Estimates, from a fitted model

For each compound: ML-estimated melting temperature T_m [K]; ML-estimated volume per atom [Å³/atom]; ML-estimated rigidity modulus [GPa]; ML-estimated Debye characteristic temperature [K]
DyNa3Br6: 862 30.6 8.2 160
In11Ca: 535 26.2 12.2 140
LiW: 1570 15.74 49.6 290
V2Mn: 1872 12.95 76 490
Y2In17: 699 25.0 14.1 160
Hg2Au: 564 21.5 14.4 120
K10As3HO13: 1110 17.17 15.2 300
Ti0.005S0.995: 371 26.0 5.9 180
Rh4Cu: 1736 13.45 115 440
TlCl3: 437 28.7 6.1 120
I3N: 306 36.8 5.3 100
cubic AuP (Pm-3m): 936 20.1 23.0 170
PdCs: 802 35.5 7.0 110
SmCs3Cl6: 1111 38.9 7.0 140
Bi3Eu2Na11S13: 1130 23.7 17.3 240
K0.4Rb0.6H: 734 25.7 9.1 220
Re2K4TeS8: 927 27.2 10.0 180
Rh3Bi2TeSe: 1194 21.2 36.0 190
SnTe4: 751 32.7 13.8 150
Au2Bi2LuBr15: 579 33.4 6.0 110
PtBr2: 677 27.1 8.7 120
Ga7Cl: 528 21.1 26.6 260
ZnHo2Te4: 1494 31.6 19.9 180
Be3Sb7: 972 25.0 35.1 290